Values estimated by a neural network for real and hypothetical materials (not first-principles results):

ZnSe (001)/Zr2Si interface by ML-r²SCAN -> energy per unit interface area -0.01 J m-2
GaN (0001)/Cr3Si interface by ML-r²SCAN -> energy per unit interface area 2.37 J m-2
4H-SiC (0001)/Fe3Si interface by ML-r²SCAN -> energy per unit interface area 2.89 J m-2
BeTe (110)/RuGa interface by ML-r²SCAN -> energy per unit interface area 0.85 J m-2
CdS (000-1)/BeAu interface by ML-r²SCAN -> energy per unit interface area 0.01 J m-2
BeTe (001)/TiCr2 interface by ML-r²SCAN -> energy per unit interface area 0.89 J m-2
YIn3 on CdS(000-1) by ML-r²SCAN -> energy per unit interface area -0.84 J m-2
LuB2 on AlGaN2(10-10) by ML-r²SCAN -> energy per unit interface area 1.26 J m-2